Estimated by a model fitted to DFT

[estimated DFT-HSE06] wurtzite AlN (P63mc), As on N's site next to interstitial vanadium (V, which isn't a vacancy): binding energy for neutral pair from neutral constituents (isolated defects minus complex) = 0.61 eV
[ML-predicted DFT-HSE06] GaN, phosphorus-iron pair (P_N–Fe_i): binding energy for P_N× + Fe_i•• → (P_N-Fe_i)•• (isolated defects minus complex) = 0.5 eV
[estimated DFT-HSE06] monoclinic Ga2O3, nickel-yttrium pair (Ni_Ga–Y_Ga): binding energy for Ni_Ga× + Y_Ga× → (Ni_Ga-Y_Ga)× (isolated defects minus complex) = 0.09 eV
[estimated DFT-HSE06] h-BN, yttrium-vacancy pair (Y_B–V_N) (remark: shallow levels aren't counted): ε(2+/1+) − E_v = 0.01 eV
[ML-DFT-HSE06] GaP, V_P-mediated C_P diffusion, 2- charge state: migration barrier = 2.71 eV
[ML-estimated DFT-r2SCAN] Si2N2O (Cmc21), Ru migration by the interstitial mechanism, orthorhombic, charge +2: migration barrier = 0.97 eV
[surrogate DFT-HSE06] 3C-SiC, chlorine-nickel pair (Cl_C–Ni_i) (remark: shallow levels aren't counted): ε(2+/1+) − E_v = 1.57 eV
[ML-DFT-HSE06] diamond-cubic Ge (Fd-3m), Bi on Ge's site next to Ta on Ge's site: binding energy for Bi_Ge• + Ta_Ge• + 2 e⁻ → (Bi_Ge-Ta_Ge)× (isolated defects minus complex) = 0.32 eV
[ML-DFT-HSE06] zinc-blende ZnS (F-43m), chlorine-lithium pair (Cl_S–Li_i): binding energy for E_F at midgap (isolated defects minus complex) = -0.4 eV
[estimated DFT-HSE06] tetragonal rutile SnO2, arsenic-strontium pair (As_O–Sr_Sn): binding energy for As_O••• + Sr_Sn′′ → (As_O-Sr_Sn)• (isolated defects minus complex) = 3.52 eV
[estimated DFT-r2SCAN] ZnTe, P_i diffusion, 1+ charge state: migration barrier = 0.53 eV
[ML-DFT-HSE06] HfZrO4 (Pc), Cd on Hf's site next to Ge on Hf's site, an ordered alloy: binding energy for Cd_Hf′ + Ge_Hf× → (Cd_Hf-Ge_Hf)′ (isolated defects minus complex) = 0.41 eV
[ML-DFT-HSE06] MgO, fluorine-vacancy pair (F_O–V_O) (remark: shallow levels aren't counted): ε(3+/2+) − E_v = 2.22 eV
[ML-predicted DFT-HSE06] In2O3 (Ia-3), Se migration by the interstitial mechanism, bixbyite, charge +4: migration barrier = 1.67 eV
[surrogate DFT-HSE06] molybdenite (MoS2) (P63/mmc), indium-vacancy pair (In_Mo–V_Mo): binding energy for neutral pair from neutral constituents (isolated defects minus complex) = 1.02 eV
[ML-predicted DFT-r2SCAN] tetragonal SnO, Te_i diffusion, 4+ charge state: migration barrier = 1.33 eV
[ML-DFT-HSE06] wurtzite BeO, niobium-silicon pair (Nb_Be–Si_Be): binding energy for neutral pair from neutral constituents (isolated defects minus complex) = 1.47 eV
[surrogate DFT-HSE06] alpha-quartz GeO2, cadmium-sulfur pair (Cd_Ge–S_O): binding energy for Cd_Ge• + S_O•• → (Cd_Ge-S_O)••• (isolated defects minus complex) = 4.7 eV
[ML-DFT-HSE06] monoclinic HfO2, arsenic-arsenic pair (As_Hf–As_O) (remark: shallow levels aren't counted): ε(0/2−) − E_v = 3.82 eV
[ML-estimated DFT-HSE06] zinc-blende GaAs (F-43m), interstitial Cl next to interstitial Ni: binding energy for neutral pair from neutral constituents (isolated defects minus complex) = 0.43 eV
[surrogate DFT-HSE06] C (Fd-3m), boron-lithium pair (B_C–Li_i): binding energy for B_C′ + Li_i• → (B_C-Li_i)× (isolated defects minus complex) = 1.53 eV
[estimated DFT-r2SCAN] GaSb, Au_i diffusion, 1- charge state: migration barrier = 0.61 eV
[ML-estimated DFT-HSE06] HfSiO4 (I41/amd), As on Hf's site next to B on Si's site (remark: shallow levels aren't counted): ε(1+/0) − E_v = 0.81 eV
[estimated DFT-HSE06] rhombohedral LaAlO3 (R-3c), strontium-zirconium pair (Sr_La–Zr_La) (remark: shallow levels aren't counted): ε(1+/0) − E_v = 0.21 eV